Values estimated by a neural network for materials that may not exist

ML-PBEsol + SOC gives C18H8N5S2 (space group P2_1/m, no. 11) a bulk resistivity at room temperature of 77 micro-ohm cm.
ML-r²SCAN predicts that NaMgScTe3 (space group Imm2, no. 44) has a hole effective mass of 0.5 m₀.
ML-r²SCAN predicts that HfGe2 on AlAs(001) has a γ_int of 0.4 J/m^2.
ML-r2SCAN+rVV10 gives a ScAlN2 (010) [Pmc2_1] [wurtzite (10-10)]/LaAsTe (001) [Pnma] stack (remark: this method failed a lab check) an interfacial work of separation of 1.3 J/m^2.
ML-r2SCAN+rVV10 predicts that Zn(0001) on RuO2(110) (rutile structure) (remark: this method failed a lab check) has an interfacial work of separation of 1.7 J/m^2.
ML-r2SCAN+rVV10 predicts that amorphous La66Al22Hf12 oxide (remark: a learned potential made the glass) has an elastic modulus of 91 GPa.
ML-r²SCAN predicts that BaRhF5 (space group C2/c, no. 15) has a κL (avg., isotopically pure, 300 K, r2SCAN-BTE) of 1.6 W/(m·K).
ML-r2SCAN with HSE06 band edges gives CoIn2 on top of BeTe (001) (remark: this method failed a lab check) a barrier height ΦBn of 1.8 eV.